# Neural-network predictions

Within ML-DFT-r2SCAN, Sr2Mg3GaSn4 (P-4m2) is found to have an ε″(633 nm) of 21.9.